Estimates, from a fitted model

Columns: ML-estimated band gap [electron volts]; ML-estimated high-frequency permittivity; ML-estimated total thermal conductivity [W/(m K)]
Tl(CsTe)2 1.7 5.5 0.470
MgTi2P2Se10 1.0 8.4 1.32
Mn0.98Co0.02O 3.8 4.79 6.8
SrRbHg3S2Cl5 3.1 3.81 0.375
CuFe0.94Mn0.06O2 1.3 8.1 6.2
Cs2HgSe2(Ag2O)2 1.3 6.4 0.460
trigonal Ge0.97Si0.03O2 (P3_121) 5.4 2.87 8.3
monoclinic K2GeZnSe4 (Pc) 2.4 4.88 0.91
Na1.08Rb0.92S5 2.4 4.01 0.99
Sr3N0.92O0.06W0.4Sb0.6 0.69 8.4 0.98
K6Ta2.57Nb1.43S22 1.9 4.93 0.97
RbIn5B12Se7 1.9 7.1 4.75
P0.98As0.02 0.46 9.8 16.9
Zn0.32Cd0.68Se 1.9 6.1 3.30
Al0.81Ga0.19P 2.5 7.6 24.6
KBi(Te2O5)2 (P42/nbc) 3.4 4.38 0.99